These calculated values have been blurred a little, so none is exact

Q: What does approximate HSE06 hybrid DFT give for the sulfur-tungsten pair (S_{O}–W_{Hf}) in monoclinic hafnium dioxide (remark: some electrons of S_O–W_Hf(-3) may be the host's own; some electrons of W_Hf(-3) may be the host's own; a level of S_O–W_Hf may be missing)?
A: The Eb for S_{O}⁰ + W_{Hf}³⁻ ⇌ (S_{O}–W_{Hf})³⁻ (> 0 is attractive) is 1.21 eV.

Q: What does approximate HSE06 hybrid DFT give for a vacancy of O next to a vacancy of O in bixbyite In2O3 in Ia-3?
A: The Eb for V_{O}²⁺ + V_{O}²⁺ ⇌ (V_{O}–V_{O})⁴⁺ (> 0 is attractive) is -1.3 eV.

Q: What does approximate HSE06 hybrid DFT give for the fluorine-fluorine pair (Fᵢ–Fᵢ) in diamond-cubic germanium in No. 227?
A: The Eb for neutral defects (> 0 is attractive) is 1.11 eV.

Task: estimate the approximate HSE06 hybrid DFT result for the zinc-zinc pair (Zn_{Al}–Zn_{Al}) in alpha-aluminium oxide.
Answer: (−/2−) thermodynamic transition level above the valence band edge 1.86 eV

Q: What does approximate HSE06 hybrid DFT give for Si on Hf's site next to a vacancy of O in HfSiO4 in I41/amd?
A: The Eb for Si_{Hf}⁻ + V_{O}⁰ ⇌ (Si_{Hf}–V_{O})⁻ (> 0 is attractive) is 0.44 eV.

Task: estimate the approximate HSE06 hybrid DFT result for the carbon-vacancy pair (C_{N}–V_{B}) in h-boron nitride in No. 194 (remark: C_N–v_B can rearrange into a lower defect; v_B can rearrange into a lower defect).
Answer: Eb for C_{N}⁰ + V_{B}⁻ ⇌ (C_{N}–V_{B})⁻ (> 0 is attractive) 1.27 eV

Q: What does approximate HSE06 hybrid DFT give for C on N's site next to Li on Ga's site in wurtzite GaN in P63mc (remark: C_N–Li_Ga can rearrange into a lower defect)?
A: The (+/2−) thermodynamic transition level above the valence band edge is 1.19 eV.

Task: estimate the approximate HSE06 hybrid DFT result for Be on In's site next to a vacancy of P in zinc-blende InP in F-43m.
Answer: Eb for Be_{In}⁻ + V_{P}⁺ ⇌ (Be_{In}–V_{P})⁰ (> 0 is attractive) 0.56 eV

Q: What does approximate HSE06 hybrid DFT give for Al on Zr's site next to Ti on Hf's site in HfZrO4 in Pc (an ordered alloy)?
A: The Eb for Al_{Zr}⁻ + Ti_{Hf}²⁻ ⇌ (Al_{Zr}–Ti_{Hf})³⁻ (> 0 is attractive) is -0.15 eV.

Task: estimate the approximate r2SCAN meta-GGA result for vacancy-mediated vanadium diffusion on the aluminum sublattice in aluminium in No. 225 (fcc).
Answer: Em (3D) 2.25 eV

Q: What does approximate HSE06 hybrid DFT give for the fluorine-vacancy pair (F_{O}–V_{O}) in zircon-type ZrSiO₄?
A: The (−/2−) thermodynamic transition level above the valence band edge is 5.17 eV.

Q: What does approximate HSE06 hybrid DFT give for Ga on Si's site next to a vacancy of C in 4H-SiC in P63mc?
A: The Eb for Ga_{Si}⁻ + V_{C}⁺ ⇌ (Ga_{Si}–V_{C})⁰ (> 0 is attractive) is 1.82 eV.

Task: estimate the approximate HSE06 hybrid DFT result for the cadmium-vacancy pair (Cd_{Ga}–V_{P}) in zincblende gallium(III) phosphide (remark: v_P can rearrange into a lower defect).
Answer: Eb for Cd_{Ga}⁻ + V_{P}³⁺ ⇌ (Cd_{Ga}–V_{P})²⁺ (> 0 is attractive) 1.73 eV

Q: What does approximate HSE06 hybrid DFT give for the tellurium-tellurium pair (Te_{As}–Te_{As}) in CuAu-type In₀.₅Ga₀.₅As (ordered mixed crystal)?
A: The Eb for Fermi level at the conduction band minimum (> 0 is attractive) is -0.37 eV.

Task: estimate the approximate HSE06 hybrid DFT result for the chlorine-vacancy pair (Cl_{O}–V_{Cu}) in dicopper oxide in No. 224.
Answer: Eb for Fermi level in the middle of the gap (> 0 is attractive) 1.82 eV

Q: What does approximate HSE06 hybrid DFT give for the gallium-scandium pair (Ga_{Zr}–Sc_{Zr}) in monoclinic zirconium oxide?
A: The Eb for Fermi level at the conduction band minimum (> 0 is attractive) is -0.08 eV.